Task: estimate the ML-r2SCAN+rVV10 result for Cs2P2S6 (space group P-43m).
Answer: bulk modulus 14.0 GPa

Task: estimate the ML-r2SCAN+rVV10 result for amorphous Ge51Si21Se28 (remark: a learned potential made the glass).
Answer: density 4.46 g/cm³